Rough figures, taken from calculations and perturbed at random.

Checked the approximate HSE06 binding energy E_b (energy released on pairing) for neutral defects for O at an interstitial site paired with a substitutional Al dopant in diamond-cubic Ge and got about 0.7 eV.
Estimated binding energy E_b (energy released on pairing) for neutral defects for Li at an interstitial site paired with substitutional S on the O site in monoclinic HfO2 (remark: some electrons of S_O–Li_i(0) may be the host's own; a level of S_O–Li_i may be missing) (approximate HSE06): 0.1 eV.
Using approximate HSE06, we find that the binding energy E_b (energy released on pairing) for neutral defects for substitutional Sb on the Si site paired with substitutional Sb on the Si site in zincblende GeSi (modeled as an ordered alloy) is 0.1 eV.
Within approximate HSE06, the binding energy E_b (energy released on pairing) for neutral defects for substitutional Al on the Mg site paired with substitutional Al on the Mg site in B1 MgO comes to -0.73 eV.
Note on Li at an interstitial site paired with a substitutional Al dopant in diamond cubic Si: binding energy E_b (energy released on pairing) for neutral defects with approximate HSE06 is about 2.0 eV.
Q: What is the approximate HSE06 binding energy E_b (energy released on pairing) for neutral defects for substitutional P on the Se site paired with substitutional Nb on the W site in 2H-Se2W? A: about -0.01 eV.
Entry for a substitutional Sn dopant paired with a substitutional Bi dopant in alpha-Ge: approximate HSE06 binding energy E_b (energy released on pairing) for neutral defects = -0.27 eV.
The binding energy E_b (energy released on pairing) for neutral defects that approximate HSE06 assigns to a C interstitial paired with substitutional P on the C site in 4H-CSi (P6_3mc, #186) (remark: P_C–C_i(0) is lower with its parts further apart) is about 1.15 eV.
For the binding energy E_b (energy released on pairing) for neutral defects for F at an interstitial site paired with substitutional N on the O site in bixbyite In2O3 (Ia-3, #206) (remark: N_O–F_i(0) can rearrange into a lower defect; the host may rearrange around N_O–F_i(0); N_O–F_i can rearrange into a lower defect; F_i can rearrange into a lower defect), the approximate HSE06 value is 1.34 eV.
In approximate HSE06, the binding energy E_b (energy released on pairing) for neutral defects associated with Mg on Si's site next to N on O's site in alpha-quartz SiO2 (P3221) (remark: Mg_Si–N_O can rearrange into a lower defect; the host may rearrange around Mg_Si(0)) is about 2.82 eV.
Modelling H at an interstitial site paired with a vacant O site in hexagonal La2O3 (P-3m1, #164) (remark: the atom fills the vacancy) with approximate HSE06, one finds that the binding energy E_b (energy released on pairing) for neutral defects is about 2.71 eV.
Approximate HSE06 | a vacant Zn site paired with substitutional N on the Te site in zincblende TeZn (remark: N_Te–v_Zn can rearrange into a lower defect) | binding energy E_b (energy released on pairing) for neutral defects | about 0.88 eV
At the approximate HSE06 level, the binding energy E_b (energy released on pairing) for neutral defects for an oxygen divacancy in antiferrodistortive O3SrTi (remark: sensitive to the host's soft mode; the perfect host can distort, which the reference lacks; v_O–v_O(+4) may not be converged) is -0.02 eV.
When N on O's site next to Ta on Hf's site in HfZrO4 (Pc, an ordered alloy) is treated with approximate HSE06, the binding energy E_b (energy released on pairing) for neutral defects is 3.5 eV.
System: H at an interstitial site paired with Ga on the Zn site in GaInO4Zn (P2/m, #10, modeled as an ordered alloy); functional: approximate HSE06; binding energy E_b (energy released on pairing) for neutral defects: -0.20 eV.
